Surrogate-model predictions

compound  method  remark  interfacial work of separation [J/m²]
Zr(0001)/Ir<sub>4</sub>Si<sub>5</sub>(001) junction  estimated r²SCAN+rVV10  -  3.95
Sr<sub>4</sub>As<sub>2</sub>O(001)/ScAlN<sub>2</sub>(010) [wurtzite (10-10)] junction  estimated r²SCAN+rVV10  -  1.87
Sr(001) on Mg-ended KMgF3(001) (cubic perovskite structure)  estimated r²SCAN+rVV10  this method failed a lab check: a work of adhesion's change between two substrates  0.35
LaZn(100)/PrPt<sub>2</sub>(100) junction  estimated r²SCAN+rVV10  -  3.15
P63/mmc Ti(0001) on P63/mcm Zr5Si3(0001)  estimated r²SCAN+rVV10  -  4.08
Fm-3m ZrB12(110) on I41md NbP(103)  estimated r²SCAN+rVV10  -  2.7
SrMg(111)/BeSe(110) junction  estimated r²SCAN+rVV10  this method failed a lab check: work of separation  0.84
NbAs(101)/PtSi(100) junction  estimated r²SCAN+rVV10  -  3.19
Ir(001) on Nb2O5(100) (B-type pentoxide structure)  estimated r²SCAN+rVV10  this method failed a lab check: a work of adhesion's change between two substrates  1.54
CrO<sub>2</sub>(101)/NbAs<sub>2</sub>(001) junction  estimated r²SCAN+rVV10  -  2.67
NiAs(10-10)/InTe(110) junction  estimated r²SCAN+rVV10  -  0.81
Pb(100)/Na<sub>2</sub>Te(110) junction  estimated r²SCAN+rVV10  this method failed a lab check: work of separation  0.42
NbSe<sub>2</sub>(0001)/TiSi<sub>2</sub>(010) [Cmcm] junction  estimated r²SCAN+rVV10  -  1.89
Pm-3m TmMg(110) on I4/mcm Nb5Si3(100)  estimated r²SCAN+rVV10  -  2.94
Sc(0001) on TiSi2(001) (C54 structure)  estimated r²SCAN+rVV10  this method has passed no lab check, and failed one on pairs that react  3.37
TiGa<sub>3</sub>(001)/Cu<sub>2</sub>ZnSnS<sub>4</sub>(001) junction  estimated r²SCAN+rVV10  this method failed a lab check: work of separation  2.07
Fd-3m MgIn2S4(100) on Pm-3m Sr3BiN(110)  estimated r²SCAN+rVV10  -  1.38
ThRh<sub>3</sub>(111)/TmAu(100) junction  estimated r²SCAN+rVV10  -  3.51
ScRh<sub>3</sub>(100)/SrHCl(001) junction  estimated r²SCAN+rVV10  this method failed a lab check: work of separation  0.83
RuSi(110)/Cu<sub>2</sub>ZnSiTe<sub>4</sub>(110) junction  estimated r²SCAN+rVV10  -  1.62
R-3m TlSbTe2(10-14) on Pbcn AlTaO4(010)  estimated r²SCAN+rVV10  -  0.64
Fd-3m LiGa(111) on I4/mmm TaNi2(001)  estimated r²SCAN+rVV10  -  2.71
HfRu(100)/Rh<sub>2</sub>P(100) junction  estimated r²SCAN+rVV10  -  5.64
Fm-3m LiBr(100) on Pnma La2TiO5(100)  estimated r²SCAN+rVV10  -  0.98